ML-r2SCAN meta-GGA predicts that a dilute Pt solute in W in Pm-3n has a solution energy relative to the elemental solute of -0.06 eV.